# Output of a DFT surrogate for known or invented materials (not simulated directly)

When F5OSnTl2 (I4mm) is calculated with ML-r2SCAN+U+rVV10, the estimated E_g is 2.40 eV.